These calculated values have been blurred a little, so none is exact

compound & space group & system & theory & remark & result \\
\hline
wurtzite AlN & - & beryllium substituting for aluminum paired with a Li_Al substitution & approximate HSE06 & - & reaction energy gain for Be_Al(-1) + Li_Al(0) → Be_Al–Li_Al(-1) 0.22 eV \\
monoclinic HfO2 & - & Ba substituting for Hf next to substitutional C on the O sublattice & approximate HSE06 & the host may rearrange around Ba_Hf(0) & binding energy (positive if they attract) (between neutral defects) 4.87 eV \\
wurtzite GaN & - & Al_Ga-P_N complex & approximate HSE06 & - & energy released by the reaction Al_Ga(0) + P_N(+1) → Al_Ga–P_N(+1) -0.26 eV \\
zinc-blende InP & F-43m & Se atom occupying a P site paired with interstitial H & approximate HSE06 & - & charge-conserving binding energy for Se_P(+1) + H_i(+1) → Se_P–H_i(+2) -0.17 eV \\